Estimates from a network trained on simulations for known or invented materials (not simulated directly)

Task: estimate the ML-DFT (r2SCAN) result for La2CeO5 (space group Pnma).
Answer: K/G 2.32

Q: What does ML-r²SCAN+rVV10 give for Hf(0001)/cubic perovskite-type KTaO<sub>3</sub>(110) (remark: this method failed a lab check)?
A: The contact angle is 87 degrees.

Task: estimate the ML-DFT (r2SCAN) result for As<sub>3</sub>La<sub>8</sub>Mg<sub>2</sub>Pt<sub>6</sub>Sb (space group Cmmm).
Answer: formation energy with SOC -1.30 eV atom⁻¹

Q: What does ML-r²SCAN+U give for BaFeO<sub>6</sub>Te (space group P312)?
A: The elastic tensor component C<sub>33</sub> is 114 GPa.